# Output of a DFT surrogate for materials that may not exist (not calculations)

We ran ML-DFT-r2SCAN on tetragonal Cr<sub>4</sub>WAs<sub>4</sub> in I4/m and found that its imaginary part of the dielectric constant due to interband transitions at 1.5 eV is 21.3.

We ran ML-r2SCAN+rVV10 on orthorhombic Bi<sub>8</sub>MgCa<sub>4</sub>Sr in Amm2 and found that its imaginary part of the dielectric constant due to interband transitions at 1.5 eV is 9.5.

We ran ML-DFT-r2SCAN on trigonal ZrW<sub>2</sub>V<sub>4</sub>N in P-3m1 and found that its imaginary part of the dielectric constant due to interband transitions at 1.5 eV is 32.7.

When hexagonal PbAlTb in P6<sub>3</sub>mc is calculated with ML-DFT-r2SCAN, the imaginary part of the dielectric constant due to interband transitions at 1.5 eV is 29.0.